Estimated by a model fitted to DFT

{"formula": "Hf3AlN (001) (Cmcm)/Pm (0001) (P6_3/mmc) stack", "xc": "estimated r²SCAN+rVV10", "work of separation W_sep [J/m²]": 2.59}
{"formula": "Ba5Ta4O15 (0001) (P-3m1)/MgCl2 (0001) (P-3m1) stack", "xc": "estimated r²SCAN+rVV10", "work of separation W_sep [J/m²]": 0.26}
{"formula": "Au (100) (Fm-3m)/Zn2SnO4 (010) (Imma) [spinel (110)] stack", "xc": "estimated r²SCAN+rVV10", "remark": "this method failed a lab check: work of separation", "work of separation W_sep [J/m²]": 1.51}
{"formula": "Fd-3m LuRh2(111) on Pm-3m VIr3(100)", "xc": "estimated r²SCAN+rVV10", "work of separation W_sep [J/m²]": 5.37}
{"formula": "I41/a SrZnF4(112) on P63mc CdSe(11-20)", "xc": "estimated r²SCAN+rVV10", "work of separation W_sep [J/m²]": 0.68}
{"formula": "I41/a CaZnF4(101) on P63mc CdS(11-20)", "xc": "estimated r²SCAN+rVV10", "work of separation W_sep [J/m²]": 0.6}
{"formula": "CaO (100) (Fm-3m)/AgI (110) (F-43m) stack", "xc": "estimated r²SCAN+rVV10", "work of separation W_sep [J/m²]": 0.33}
{"formula": "Pm-3m TmAu(100) on I-42d CuInTe2(103)", "xc": "estimated r²SCAN+rVV10", "remark": "this method failed a lab check: work of separation", "work of separation W_sep [J/m²]": 2.22}
{"formula": "SnTe (110) (Fm-3m)/CuAlS2 (110) (I-42d) stack", "xc": "estimated r²SCAN+rVV10", "work of separation W_sep [J/m²]": 0.4}
{"formula": "P6/mmm ThNi2(10-11) on P4/mmm K2PtCl4(111)", "xc": "estimated r²SCAN+rVV10", "remark": "this method failed a lab check: work of separation", "work of separation W_sep [J/m²]": 1.82}
{"formula": "Pbca HfO2(011) on Pna21 CdP2(100)", "xc": "estimated r²SCAN+rVV10", "work of separation W_sep [J/m²]": 1.12}
{"formula": "C2/m NbSb2(20-1) on I4/mmm BaO2(001)", "xc": "estimated r²SCAN+rVV10", "remark": "this method failed a lab check: work of separation", "work of separation W_sep [J/m²]": 0.56}
{"formula": "Ta (100) (Im-3m)/Hf (0001) (P6_3/mmc) stack", "xc": "estimated r²SCAN+rVV10", "work of separation W_sep [J/m²]": 4.05}
{"formula": "NdSe (100) (Fm-3m)/PdCu3 (100) (Pm-3m) stack", "xc": "estimated r²SCAN+rVV10", "work of separation W_sep [J/m²]": 2.12}
{"formula": "P6/mmm AlB2(0001) on P63mc BeO(10-10)", "xc": "estimated r²SCAN+rVV10", "remark": "this method failed a lab check: work of separation", "work of separation W_sep [J/m²]": 0.84}
{"formula": "YH2 (111) (Fm-3m)/Ti2AlC (0001) (P6_3/mmc) stack", "xc": "estimated r²SCAN+rVV10", "work of separation W_sep [J/m²]": 2.33}